Machine-learning estimates for known or invented materials:

Calculations on CaNiIr2Al4 in R-3m with ML-DFT (r2SCAN) yield a universal elastic anisotropy (A_U) of 1.45.

Calculations on CaBi4O5 in I4/m with ML-r2SCAN+rVV10 yield a universal elastic anisotropy (A_U) of 5.4.

With ML-DFT (r2SCAN), we obtain for V3MnHf3Se11 in I41/amd a universal elastic anisotropy (A_U) of 0.212.

With ML-DFT (r2SCAN), we obtain for TiAl2MgO6 in P1 a universal elastic anisotropy (A_U) of 0.226.

With ML-DFT (r2SCAN), we obtain for CuRu4Sc5 in P4/mmm a universal elastic anisotropy (A_U) of 0.35.

With ML-DFT (r2SCAN), we obtain for W5Mo5Ta12Ca2 in C2/c a universal elastic anisotropy (A_U) of 0.44.

With ML-DFT (r2SCAN), we obtain for Co5Zn3 in I4/mmm a universal elastic anisotropy (A_U) of 3.8.

With ML-r2SCAN+rVV10, we obtain for Mn2Se in P4/nmm a universal elastic anisotropy (A_U) of 2.28.